Neural-network predictions for real and hypothetical materials.

pyrite-type PtAs2, Rh_As / ML-DFT-HSE06 (remark: further charges may be stable) / charge-state transition level (0/1-) referenced to the VBM 0.36 eV
In5P3Te3 in Pc, no. 7 / ML-r²SCAN+rVV10 / shear modulus of elasticity 22.5 GPa
Hf9Zr9TiN19 in P422, (310) surface / ML-DFT-r2SCAN / surface energy γ 1.82 J m⁻²
Hf0.67Mg0.22Al0.11O0.72N0.67 glass / ML-r²SCAN+rVV10 (remark: a learned potential made the glass) / E_form -2.55 eV atom⁻¹
ML GaSe/NiAl(110) / ML-r²SCAN+rVV10 with HSE06 band edges (remark: this method failed a lab check) / n-type Schottky barrier height 1.03 eV
TlCu3Ti2Se5 in Cmcm, at 300 K / ML-DFT-r2SCAN / lattice thermal conductivity κ_pure of isotopically pure material 0.89 W/(m K)
bilayer NiC4N2H8O4 / ML-r²SCAN+rVV10 (remark: this method failed a lab check) / work of adhesion 0.549 J m⁻²
K3TaO(HF2)F5 in C2/c, no. 15 / ML-DFT-r2SCAN / estimated electronic band gap 5.89 eV
InAs/In0.6875Ga0.3125As0.375P0.625 on GaAs(001) / ML-HSE06 + spin-orbit coupling (remark: this method failed a lab check) / band offset VBM(InAs) − VBM(In0.6875Ga0.3125As0.375P0.625) 0.46 eV
CdAu2SnS4 in P-42c / ML-DFT-r2SCAN / average lattice thermal conductivity κL at 300 K without isotope scattering (Boltzmann transport equation, r2SCAN) 1.49 W/(m K)
amorphous Ta68Y20Ti8Si4 oxide / ML-r²SCAN+rVV10 (remark: a learned potential made the glass) / Young's modulus of elasticity 96 GPa
Te65S20Ge15 glass / ML-r²SCAN+rVV10 (remark: a learned potential made the glass) / Young's modulus of elasticity 18.8 GPa
LaPrZr2N2O4 in P21/c, no. 14 / ML-DFT-r2SCAN / effective mass of holes 1.15 m0
MgZr2Al2Ni2Ag in P-4m2, no. 115 / ML-DFT-r2SCAN / plasma energy 3.10 eV
Ba4Ra2Ge3O12 in P21/c, no. 14 / ML-DFT-r2SCAN (remark: without LO-TO splitting) / highest phonon wavenumber at q = 0 (without LO–TO splitting) 781 1/cm
Al2O3-Bi2O3-SiO2-WO3 glass (molar ratio 29.9:27.6:25.2:17.3) / ML-DFT-r2SCAN (remark: a learned potential made the glass) / total dielectric constant (electronic + ionic) 12.9
Ti0.8Ta0.2O2.1 gate dielectric on ML WSe2 / ML-r²SCAN with hybrid band edges (remark: a learned potential made the glass; this method failed a lab check) / band offset CBM(Ti0.8Ta0.2O2.1) − CBM(WSe2) -0.25 eV
ZrO2-SrO-SiO2-HfO2 glass (molar ratio 37:22:21:20) / ML-r²SCAN with HSE06's shift (remark: a learned potential made the glass; this method failed a lab check) / estimated band gap energy by the Tauc method 5.48 eV
crystalline Ti3Hf/ZrO2 interface / ML-DFT-r2SCAN (remark: a learned potential made the glass; this method failed a lab check) / effective work function of the metal on the dielectric 3.55 eV
LiSr4B3N6 in Im-3m, no. 229 / ML-DFT-HSE06 / ε∞ 3.79
CrNi6Ga(102) slab in P4/mmm, no. 123 / ML-DFT-r2SCAN / energy of oxygen adsorption with the regularized-restored SCAN (r²SCAN) functional -1.02 eV
ZnO-GeO2-Ga2O3 glass (molar ratio 64.5:28:7.5) / ML-DFT-r2SCAN (remark: a learned potential made the glass) / total dielectric constant (electronic + ionic) 11.3
La14ScAl(100) slab in P4/mmm, no. 123 / ML-DFT-r2SCAN / work function Φ 2.80 eV
NbGa3/c-BN(001) metal-semiconductor junction / ML-r²SCAN with HSE06 band edges (remark: this method failed a lab check) / n-type Schottky barrier height 3.10 eV